RbLaO<sub>2</sub> (0001) [R-3m]/Lu<sub>2</sub>SiO<sub>5</sub> (20-1) [C2/c] interface / ML-r2SCAN+rVV10 with HSE06 band edges / valence offset (film less substrate) 4.66 eV
ScRh<sub>3</sub> (100) [Pm-3m]/AgYTe<sub>2</sub> (001) [P-42<sub>1</sub>m] stack / ML-r2SCAN+rVV10 (remark: this method failed a lab check) / work of separation 2.29 J/m²
P4/mmm FePt(101) on Fm-3m VC(100), fit 2 / ML-r2SCAN+rVV10 (remark: this method failed a lab check) / work of separation 2.96 J/m²
orthorhombic Na<sub>4</sub>P<sub>21</sub>I in Cmcm, #63 / ML-r2SCAN+rVV10 / hole mass 1.44 m_e
RuAsSe in Pc / ML-r²SCAN / formation energy -0.51 eV per atom
rhombohedral DyRbS2 in R-3m, Fe incorporated on the Dy sublattice / ML-HSE06 (remark: further charges may be stable; 4f levels left out) / transition level above valence band (0/-1) 1.49 eV
HfZrO<sub>4</sub> (001) [P2<sub>1</sub>] [ferroelectric hafnia (100)]/RhF<sub>3</sub> (01-12) [R-3c] stack / ML-r2SCAN+rVV10 (remark: this method failed a lab check) / work of separation 2.21 J/m²
hexagonal La<sub>8</sub>Co<sub>4</sub>Au in P-62m, #189, (21-31) surface plane / ML-RPBE / adsorption energy of S by RPBE -3.20 eV
triclinic Mo<sub>2</sub>Y<sub>4</sub>O<sub>7</sub>(PO<sub>4</sub>)<sub>4</sub> in P-1, #2 / ML-r2SCAN+U and HSE06 / static dielectric constant 8.9
TiAl (101) [P4/mmm] deposited on BiGaO<sub>3</sub> (010) [Pcca] / ML-r2SCAN+rVV10 with HSE06 band edges (remark: this method failed a lab check) / electron barrier 0.61 eV
orthorhombic Ag<sub>7</sub>Ga<sub>2</sub>Al<sub>2</sub> in Imm2, #44 / ML-r²SCAN / plasma frequency 5.91 eV
AlAs/ZnS<sub>1−x</sub>Te<sub>x</sub> (x = 0.5625) heterojunction on GaAs(001) / ML-HSE06 with spin–orbit coupling (remark: this method failed a lab check) / hole barrier from the first layer into the second -0.22 eV
Ba2Pt3 in Cmce, (010) surface / ML-r²SCAN / work function 2.18 eV
orthorhombic TbRuCu in Imma, #74, (103) surface plane / ML-r2SCAN+rVV10 / work function 3.64 eV
triclinic SrMgZnN<sub>2</sub> in P-1, #2 / ML-HSE06 / predicted band gap 2.24 eV
Ga (010)/monolayer ZrS<sub>2</sub> junction / ML-r2SCAN+rVV10 / unrelaxed work of separation 0.86 J/m²
Pnnm NiSb2(010) on Pnma MoO3(100) / ML-r2SCAN+rVV10 with HSE06 band edges (remark: this method failed a lab check) / electron barrier 0.31 eV
non-crystalline Y<sub>0.41</sub>Si<sub>0.34</sub>La<sub>0.15</sub>Sc<sub>0.1</sub>O<sub>1.67</sub> / ML-r²SCAN (remark: a learned potential made the glass) / predicted gap with tail states 4.45 eV
monolayer TiS3 on Al(110) / ML-r2SCAN+rVV10 with HSE06 band edges (remark: this method failed a lab check) / electron barrier 0.12 eV
non-crystalline Ge<sub>0.25</sub>As<sub>0.21</sub>Sb<sub>0.21</sub>Se<sub>0.33</sub> / ML-r2SCAN+rVV10 (remark: a learned potential made the glass) / formation energy -0.03 eV/atom
largely disordered Sr<sub>3</sub>Nb–Al<sub>2</sub>O<sub>3</sub> interface / ML-r²SCAN (remark: a learned potential made the glass) / unrelaxed work of separation 3.19 J/m²
monolayer α-In2Se3 (octahedral In down) on 1T-TaS2 / ML-r2SCAN+rVV10 / unrelaxed work of separation 0.26 J/m²
orthorhombic Li<sub>2</sub>Ga<sub>3</sub>Ni<sub>3</sub>Ag<sub>4</sub>F<sub>21</sub> in Imma, #74 / ML-r2SCAN+U / bulk modulus 74 GPa
W in Al at 400 K / ML-r²SCAN / free energy of segregation to grain boundaries -0.37 eV